Compound  Space group  Case  Functional  Ionization potential [eV]
Ba7Sc6Se14S12  Cc  (010)-oriented surface, from the bulk band edges  ML-HSE06  4.93
CuSbO3F  P-1  (1-20)-oriented surface, from the bulk band edges  ML-HSE06  8.72
ZnSiO3  I-4m2  (118)-oriented surface, from the bulk band edges  ML-HSE06  9.12
Co9O10  P-1  (2-21) surface, from the bulk band edges  ML-r2SCAN+U  5.00
CaAgTeF  P4/nmm  (102)-oriented surface, from the bulk band edges  ML-HSE06  4.74
CuF2  Pbca  (100) surface, from the bulk band edges  ML-HSE06  8.85
Sr5Mo2O10  Cc  (13-1)-oriented surface, from the bulk band edges  ML-r2SCAN+U  3.36
Rb2PaCl7  C2/c  (201)-oriented surface, from the bulk band edges  ML-HSE06  8.18
LuSiBO5  P21/c  (011) surface, from the bulk band edges  ML-r2SCAN  7.38
ordered Cs2Mg0.5Cd2.5Te4  I222  (010)-oriented surface, from the bulk band edges  ML-HSE06  4.43
Mg5V3O8  Cm  (010)-oriented surface, from the bulk band edges  ML-HSE06  2.77
Cs2PbO2  P-1  (100)-oriented surface, from the bulk band edges  ML-HSE06  3.44
KHf2Ni2Bi2Sb  P3m1  (10-10)-oriented surface, from the bulk band edges  ML-r2SCAN+rVV10  3.85
Hg2ZnSiO4  I-42m  (102) surface, from the bulk band edges  ML-r2SCAN+rVV10  6.25
K2Mg3Al2Sb8As2  Pnma  (111)-oriented surface, from the bulk band edges  ML-HSE06  4.33
Sr2Cu2CoO2Se2  I4/mmm  (112)-oriented surface, from the bulk band edges  ML-HSE06  4.63
Ba2CoGaO5  Pnma  (010)-oriented surface, from the bulk band edges  ML-HSE06  4.79
Sr5CoO6  C2/m  (001)-oriented surface, from the bulk band edges  ML-HSE06  4.13
K2FeF5  C2/m  (10-1) surface, from the bulk band edges  ML-r2SCAN+U  6.96
serrabrancaite (MnPO4·H2O)  -  (001)-oriented surface, from the bulk band edges  ML-r2SCAN+U  7.89
K2Mn(SO4)2·2H2O  P-1  (103) surface, from the bulk band edges  ML-r2SCAN+U  5.99
CaPdTeO6  P312  (0001)-oriented surface, from the bulk band edges  ML-r2SCAN+U  5.14
BiTa7O19  P-6c2  (11-22) surface, from the bulk band edges  ML-HSE06  8.53
Li3Zr4F19  P-1  (012)-oriented surface, from the bulk band edges  ML-HSE06  11.38